ML estimates (not calculations).

We ran ML-HSE06+SOC on the Ge₁₋ₓSnₓ (x = 0.09375)/Si heterojunction on Si₀.₂₅Ge₀.₇₅(001) (remark: this method failed a lab check) and found that its VBO (Ge₀.₉₀₆₂₅Sn₀.₀₉₃₇₅ − Si) is 0.87 eV.
When the (0001) surface of Tl3SbO [R-3m] is calculated with ML-r²SCAN, the γ_surf is 0.13 J/m^2.
When the rhombohedral PdCu₂Be₆(123̄2) surface [#166] is calculated with ML-r2SCAN+rVV10, the work function Φ is 4.78 eV.
When the monoclinic MgSnAsP(010) surface [#9] is calculated with ML-r2SCAN+rVV10, the VBM depth below vacuum is 5.54 eV.